Estimates for ideal, clean interfaces

When fcc Ag(111)/L10 MnPt(001) is calculated with surrogate r²SCAN+rVV10, the ideal work of separation is 2.71 J/m^2.
We ran surrogate r²SCAN+rVV10 on P63mc MoN(10-10) on F-43m GaAs(100) (remark: this method failed a lab check: work of separation) and found that its ideal work of separation is 1.95 J/m^2.
When CsCl-type NdZn(110)/orthorhombic Ge2ON2(100) is calculated with surrogate r²SCAN+rVV10 (remark: this method failed a lab check: work of separation), the ideal work of separation is 3.08 J/m^2.
We ran surrogate r²SCAN+rVV10 on hexagonal Ti2AlC(0001)/bcc Nb(110) and found that its ideal work of separation is 4.51 J/m^2.
We ran surrogate r²SCAN+rVV10 on spinel MgSc2S4(110)/antifluorite K2S(110) and found that its ideal work of separation is 0.73 J/m^2.
We ran surrogate r²SCAN+rVV10 on Pnma Cr3C(010) on R-3c CaCO3(0001) (remark: this method failed a lab check: work of separation) and found that its ideal work of separation is 1.54 J/m^2.
We ran surrogate r²SCAN+rVV10 on Rh(111) on a Mo2N(100) substrate (remark: this method has passed no lab check, and failed one on pairs that react) and found that its ideal work of separation is 4.19 J/m^2.
We ran surrogate r²SCAN+rVV10 on hexagonal ScTe(10-10)/rhombohedral RbHoS2(0001) (remark: this method failed a lab check: work of separation) and found that its ideal work of separation is 0.27 J/m^2.
When TiN(001) on a LiF(110) substrate is calculated with surrogate r²SCAN+rVV10 (remark: this method failed a lab check: a work of adhesion's change between two substrates), the ideal work of separation is 0.68 J/m^2.
When L12 VIr3(100)/trigonal Sm2O2Se(01-11) is calculated with surrogate r²SCAN+rVV10 (remark: this method failed a lab check: work of separation), the ideal work of separation is 2.37 J/m^2.
We ran surrogate r²SCAN+rVV10 on Pd(001) on a MoB(110) substrate (remark: this method has passed no lab check, and failed one on pairs that react) and found that its ideal work of separation is 4.16 J/m^2.
We ran surrogate r²SCAN+rVV10 on 1T-PtTe2(0001)/trigonal PtS2(0001) (remark: this method failed a lab check: work of separation) and found that its ideal work of separation is 0.32 J/m^2.